crystal; symmetry; system; functional; remark; result
interface between platinum digermanide and gallium nitride (000-1); -; -; ML-r2SCAN with HSE06 band edges; this method failed a lab check; n-type Schottky barrier 1.19 eV
FeSiAsP; Pnma; Al(Si) defect; ML-DD-RSH-CAM; further charges may be stable; acceptor ionization energy (-1/0) 0.08 eV
TiAl2 on α-Ga2O3(11-20); -; -; ML-r2SCAN with HSE06 band edges; this method failed a lab check; n-type Schottky barrier 0.15 eV
MnVCl₆; P1; -; ML-r2SCAN+U+rVV10; -; E_f -1.37 eV atom⁻¹